Estimates from a network trained on simulations for real and hypothetical materials (not first-principles results)

With ML-r²SCAN+rVV10 with HSE06 band edges, we obtain for chalcopyrite CuAlTe2 (001) with a tetragonal TaAs (001) overlayer (remark: this method failed a lab check) an n-type barrier height of 1.8 eV.
Calculations on orthorhombic LaInO3 (100) with a hexagonal Zr (0001) overlayer with ML-r²SCAN+rVV10 with HSE06 band edges (remark: this method failed a lab check) yield an n-type barrier height of 0.4 eV.